Approximate values from a learned model for real and hypothetical materials (not first-principles results).

We ran ML-r2SCAN on the V(Ni) (q = 0) defect in Na1 Ni2 P2 [#139] (Ni-rich regime) and found that its defect formation enthalpy ΔHf is 1.0 eV.